Values estimated by a neural network.

With ML-DFT (r2SCAN), we obtain for Au$_{3}$MnSb$_{2}$ in P4/mmm a luminous transmittance of a 10 nm thick film of 18 %. Calculations on MnNi$_{4}$Pd in F$\bar{4}$3m with ML-DFT (r2SCAN) yield a universal anisotropic index of 0.08. With ML-DFT (r2SCAN), we obtain for AsBO$_{6}$PbPt in P1 a predicted direct band gap of 1.9 eV. Calculations on GeNbO$_{6}$Sc (10$\bar{1}$0) in P$\bar{3}$1m with ML-DFT (r2SCAN) yield a predicted E$_{g}$,surf of 3.1 eV. Calculations on BaReH6 in R-3 with ML-r²SCAN shifted to the HSE06 gap yield a birefringence Δn at 589 nm of 0.06. With ML-r²SCAN+rVV10 with HSE06 band edges, we obtain for selenium-site arsenic (As$_{Se}$) in HgSe$_{3}$Zn$_{2}$ in Cc (in the growth limit that most favours this defect) (remark: further charges may be stable) a defect formation energy of the +1 charge state for E$_{F}$ at the valence band edge of 1.4 eV. With ML-DFT (r2SCAN), we obtain for Ti9Ru7In8 in Pm an E-modulus of 155 GPa. With ML-DFT (r2SCAN), we obtain for Ho3Pt3Sb4 in I-43d (at 300 K) a median group velocity of heat-carrying phonons of 1.7 km s⁻¹. Calculations on AgAlLa$_{2}$ in Pmm2 with ML-DFT (r2SCAN) yield a mean sound velocity v$_{m}$ of 2.0 km s⁻¹. With ML-DFT (r2SCAN), we obtain for Zr3Ga2 in R-3 a longitudinal speed of sound of 5.3 km s⁻¹. Calculations on PtRuZr in Amm2 with ML-DFT (r2SCAN) yield a current spin polarization of 1 %. Calculations on ordered Ba$_{0.625}$Ca$_{0.375}$Te in R$\bar{3}$m with ML-r²SCAN+rVV10 yield a vibrational energy at 0 K of 18 meV/atom. Calculations on FeMnO$_{8}$P$_{2}$ in P2$_{1}$/m with ML-r²SCAN+U yield a vibrational contribution to the free energy at 1000 K of -144 meV/atom. With ML-r²SCAN shifted to the HSE06 gap, we obtain for K$_{2}$O$_{16}$Ra$_{4}$Si$_{4}$U in P$\bar{1}$ a n(589 nm) of 1.7. With ML-DFT (r2SCAN), we obtain for scandium(II) oxide in P6$_{3}$/mmc a cohesive energy per atom of 6.6 eV atom⁻¹. With ML-r²SCAN+U, we obtain for FeMg$_{2}$O$_{6}$Sb in R3 (T/K = 300) a lattice thermal conductivity κ$_{L}$ for 100 nm grains of 7 W/mK.